Y15In2Ni6As (P-6m2) by ML-PBEsol -> intrinsic resistivity at 300 K 206 uOhm cm
tetragonal tin monoxide (001) grown on cubic TiW (110) [bcc (110)] by ML-r²SCAN+rVV10 (remark: this method failed a lab check) -> work of interfacial separation 1.8 J m-2
ruthenium dioxide (110) with an AgMg (110) overlayer by ML-r²SCAN+rVV10 (remark: this method failed a lab check) -> work of separation (WoS) 2.6 J m-2
crystalline YZrN2 in contact with a-HfSiO4, with 7 O/nm² at the interface by ML-r2SCAN (remark: a learned potential made the glass; this method failed a lab check) -> EWF 4.0 eV
niobium disulfide/ML gallium selenide by ML-r²SCAN+rVV10 with HSE06 band edges (remark: this method failed a lab check) -> electron barrier height 2.5 eV
BaZr3Al2Pt4 (P4/mbm) by ML-r2SCAN -> intrinsic resistivity at 300 K 62 uOhm cm
(10-14)-oriented TiBe4C3 surface (R-3m) by ML-r2SCAN -> E_vac − EF 4.0 eV
divanadium hydride on a Ga2AsP (001) substrate by ML-r²SCAN with HSE06 band edges (remark: this method failed a lab check) -> electron barrier height 1.0 eV
(11-2)-oriented Lu2In3P5 surface (P2/m) by ML-r2SCAN -> specific surface energy 0.6 J m-2
Cd2SnSiAs4 (I-42m) by ML-r²SCAN+rVV10 -> bulk modulus B0 63 GPa
(110)-oriented ZnGeAs2 surface (I-42d) by ML-r²SCAN+rVV10 -> valence band maximum below the vacuum level 5.2 eV
germanium/a-Sc0.9La0.1O1.5 interface by ML-r²SCAN with hybrid band edges (remark: a learned potential made the glass; this method failed a lab check) -> electron injection barrier 2.7 eV
MgGeO3 (C2/c), fluorine at the oxygen position by ML-r²SCAN with HSE06 band edges (remark: further charges may be stable) -> trap level Et − Ev (0/1+) 3.8 eV
a-Al25.2Hf13.7Si5.3O16.2N39.7 by ML-r²SCAN with HSE06's shift (remark: a learned potential made the glass; this method failed a lab check) -> predicted Tauc gap 3.7 eV
yttrium oxyfluoride (0001) with a titanium nitride (001) overlayer by ML-r²SCAN+rVV10 (remark: this method failed a lab check) -> work of separation (WoS) 0.5 J m-2
Sc3SiSb (P4/nmm) by ML-r2SCAN -> bulk modulus B0 80 GPa